A fitted model's guesses for real and hypothetical materials:

With ML-r2SCAN with HSE06's shift, we obtain for amorphous hafnium magnesium lanthanum oxide (Mg/(Hf+Mg+La) = 0.26, La/(Hf+Mg+La) = 0.04) (remark: a learned potential made the glass; this method failed a lab check) a predicted Tauc bandgap E$_g$ of 5.59 eV.
Calculations on amorphous Ge–Sb–Te–Se (23 at.% Ge, 28 at.% Sb, 19 at.% Te and 30 at.% Se) with ML-r2SCAN with HSE06's shift (remark: a learned potential made the glass; this method failed a lab check) yield a predicted Tauc bandgap E$_g$ of 0.65 eV.
With ML-r2SCAN with HSE06's shift, we obtain for amorphous Mg50Y28Mo22 oxide (remark: a learned potential made the glass; this method failed a lab check) a predicted Tauc bandgap E$_g$ of 4.05 eV.
Calculations on amorphous Sn53Hf47 oxide with ML-r2SCAN with HSE06's shift (remark: a learned potential made the glass; this method failed a lab check) yield a predicted Tauc bandgap E$_g$ of 3.50 eV.